Properties predicted by machine learning

We ran ML-r2SCAN on CsYGeS4 [P-1, No. 2] (remark: without LO-TO splitting) and found that its highest phonon wavenumber at q = 0 (without LO–TO splitting) is 423 cm^-1. When glassy Si0.51La0.35Sc0.14Ox is calculated with ML-r2SCAN (remark: a learned potential made the glass), the E_form is -3.35 eV per atom.